Estimates, from a fitted model

Columns: ML-estimated highest phonon frequency ω_max [cm⁻¹]; ML-estimated thermal conductivity κ [W/(cm K)]; ML-estimated heat of formation [eV/atom]; ML-estimated Debye temperature θ_D [kelvin]
V4CeTe7 = 250, 0.013, -0.74, 220
GdNd2IO4 = 569, 0.019, -3.4, 275
Bi2Sn2O7 = 728, 0.029, -1.7, 406
MnTm3As3Se13 = 287, 0.011, -0.9, 198
RbK2I3 = 109, 0.015, -1.7, 119
NbNC0.06 = 618, 0.45, -1.1, 484
RuTaGdO6 = 804, 0.030, -2.7, 399
LuAsS4 = 432, 0.023, -0.9, 236
Mg2EuSr9Sb5As3 = 233, 0.010, -1.2, 224
Sc20Si9Ge6 = 382, 0.026, -0.9, 457
MoScC2 = 778, 0.24, -0.56, 696
BiLa2Br2 = 167, 0.038, -1.8, 160
Cs3I6Pr = 130, 0.0041, -1.8, 97.0
Cr2Co3O8 = 857, 0.033, -1.6, 435
Nb0.01Si0.99O2 = 1180, 0.064, -3.1, 570
Ti7Na6O17 = 862, 0.029, -3.0, 561
CuEuF4 = 494, 0.020, -3.2, 285
KCoW2O8 = 1005, 0.025, -2.1, 284
Yb2MnPbO6 = 674, 0.020, -2.7, 356
Mn3O = 436, 0.079, -0.8, 427
AgScTe2 = 212, 0.010, -0.9, 184
monoclinic Y2MnCoO5.95S0.05 [No. 14] = 651, 0.026, -2.9, 477
AuLiO2 = 605, 0.060, -1.0, 305
MnTi6La4Rb4Te21 = 267, 0.0046, -1.1, 151
Pd7Sn = 203, 0.35, -0.28, 261
AlBa2SbO6 = 741, 0.059, -2.9, 519
Bi4MnZr3Se7S6 = 309, 0.009, -0.9, 201
WNaO4 = 978, 0.022, -2.2, 273
AlBSe3 = 836, 0.029, -0.65, 245
Se0.85S0.15 = 357, 0.011, 0.01, 152
Na4GaSbO6 = 665, 0.029, -2.0, 486
Mo3Br11N2 = 828, 0.013, -0.48, 128